# ML estimates for real and hypothetical materials

Crystal  Theory  Remark  Valence band offset of the first layer with respect to the second layer [eV]
Ba0.5Sr0.5HfO3/Ba0.5Sr0.5Hf0.25Ti0.75O3 on BaTiO3(001)  an ML model of a dielectric-dependent hybrid + spin-orbit coupling  this method failed a lab check  -0.52
interface of KNbO3 with AgTaO3, coherently strained to (001)-oriented SrZr0.25Hf0.75O3  an ML model of a dielectric-dependent hybrid + spin-orbit coupling  this method failed a lab check  -0.19
interface of K0.5Na0.5TaO3 with BaSnO3, coherently strained to (001)-oriented KNbO3  an ML model of a dielectric-dependent hybrid + spin-orbit coupling  this method failed a lab check  0.34
interface of LaAl0.5Sc0.5O3 with NaSbO3, coherently strained to (001)-oriented PbTiO3  an ML model of a dielectric-dependent hybrid + spin-orbit coupling  this method failed a lab check  0.60
interface of β-Al1.5In0.25Ga0.25O3 with β-AlGaO3, coherently strained to (010)-oriented β-Al0.5Ga1.5O3  an ML model of a dielectric-dependent hybrid + spin-orbit coupling  this method failed a lab check  -0.19
interface of β-Ga2O3 with β-Al1.5Ga0.5O3, coherently strained to (001)-oriented β-Al1.25Ga0.75O3  an ML model of a dielectric-dependent hybrid + spin-orbit coupling  this method failed a lab check  0.29
interface of CaSnO3 with Sr0.5Ca0.5HfO3, coherently strained to (001)-oriented Sr0.5Ca0.5SnO3  an ML model of a dielectric-dependent hybrid + spin-orbit coupling  this method failed a lab check  -0.27
interface of LaGaO3 with KTa0.5Sb0.5O3, coherently strained to (001)-oriented PrScO3  an ML model of a dielectric-dependent hybrid + spin-orbit coupling  this method failed a lab check  0.30
interface of LaAl0.25Y0.75O3 with LaScO3, coherently strained to (001)-oriented NdScO3  an ML model of a dielectric-dependent hybrid + spin-orbit coupling  this method failed a lab check  0.00
KTa0.25Nb0.75O3/SrHf0.25Ti0.75O3 on GdScO3(001)  an ML model of a dielectric-dependent hybrid + spin-orbit coupling  this method failed a lab check  -0.01
interface of β-Al1.25Ga0.75O3 with β-Al0.5In0.5GaO3, coherently strained to (−201)-oriented β-Al0.25Ga1.75O3  an ML model of a dielectric-dependent hybrid + spin-orbit coupling  this method failed a lab check  -0.69
interface of CaZrO3 with NaSbO3, coherently strained to (001)-oriented SrGeO3  an ML model of a dielectric-dependent hybrid + spin-orbit coupling  this method failed a lab check  0.77